# Machine-learning estimates

Crystal	Space group	Functional	Estimated band-gap energy [eV]
CrNiRb2S4	#70	ML-HSE06	1.27
OsYTl2O7	#146	ML-HSE06+D3	1.10
PtNb4Se	#62	ML-HSE06	0.00
BaAsSe3	Pna21	ML-HSE06	1.15
AlSrCu2Te4	#82	ML-GW (G0W0@r²SCAN)	0.46
Cr3NbB8	#166	ML-HSE06	0.00
InAlCdO4	#29	ML-HSE06	3.11
KAl2Br7	P21/c	ML-HSE06+D3	5.46
IrCsCl6	#166	ML-HSE06	0.77
Si7H6BFO3	#2	ML-HSE06	3.10
Hf3ZrIrO5	Immm	ML-HSE06	0.00
In15CdAg16Se16Te15I	#1	ML-HSEsol	1.01
HgTlSe	#14	ML-G0W0 with spin-orbit coupling	1.04
TcTlCl4	#2	ML-HSE06	2.20
Sr4OsO6	P31c	ML-HSE06	1.67
In2Sr5N4	#64	ML-HSE06	0.00
C16H12Cl2O2S	#2	ML-HSE06	3.99
Sc3SeI7	P3m1	ML-DD-r²SCANH with spin-orbit coupling	2.93
ZnCaSi2Se3O3	#2	ML-HSEsol	3.68
Y4Ba2Si3GeS16	#2	ML-HSE06	3.28
VLiCs2F6	#225	ML-HSE06	3.67
Mg2La2Te5	#26	ML-HSE06	1.06
AgNb2F12	P-1	ML-HSE06	3.33
CdSrBaAsP	#36	ML-HSE06	1.35